At the ML-r2SCAN+rVV10 with HSE06 band edges level, Cmc21 ZrGeTe4(010) on I-4 Cu2ZnSnS4(001) shows a valence band offset (film relative to the substrate) of 0.39 eV.

According to ML-DFT-r2SCAN, Zn4P3Cu (I4/mmm) has a K0 of 86 GPa.